Properties predicted by machine learning for real and hypothetical materials (not calculations).

ML-r²SCAN run on cadmium yttrium niobium oxide Cd₂YNbO₆ [C2/m] finished: effective hole mass = 2.45 m₀
ML-r2SCAN+rVV10 run on SrLaCuSSe2 [P3m1] finished: estimated band-gap energy = 1.44 eV
ML-r2SCAN+rVV10 run on Pbam Ca2SnO4(010) on Fd-3m Si(100) (remark: this method failed a lab check) finished: W_sep = 2.45 J/m²
ML-r²SCAN run on K₁₂YLu₃Sb₈O₂₄ [P2₁], K/Sb site exchange, charge: 0 finished: site-exchange energy for two neighboring atoms = 1.85 eV
ML-r2SCAN+rVV10 run on amorphous Si₂₄.₉Ba₁₃.₈Al₅.₈O₂₂.₂N₃₃.₃ (remark: a learned potential made the glass) finished: energy of formation from the elements = -1.97 eV atom⁻¹
ML-r2SCAN+U run on YCr2SbO8 [P21] finished: K_0 = 179 GPa
ML-r²SCAN run on MgAu5As [P4/mmm] finished: K_0 = 115 GPa
ML-r2SCAN+rVV10 run on ordered Li₂ZnSnTe₀.₅S₃.₅ [P1] finished: G-modulus = 18.8 GPa
ML-r²SCAN run on FeGe₆In₃ [P2₁/m], (102) surface finished: work function φ = 4.33 eV
ML-r2SCAN with hybrid band edges run on a-Sc₂Hf₂O₇–GaN interface (remark: a learned potential made the glass; this method failed a lab check) finished: conduction-band offset ΔE_c (Sc₂Hf₂O₇ minus GaN) = 1.80 eV
ML-r2SCAN+U run on BaCrB₄W₂O₁₁ [Immm] finished: effective hole mass = 4.9 m₀
ML-r²SCAN run on Ta-Ni-Rh-W compound TaNi₄Rh₁₂W [C2/m] finished: G-modulus = 128 GPa